Predictions of a model fitted to DFT for materials that may not exist (not simulated directly).

When rhombohedral Sn1 Te4 V2 in R3, no. 146 is calculated with ML-DFT-r2SCAN, the bulk modulus is 46.1 GPa.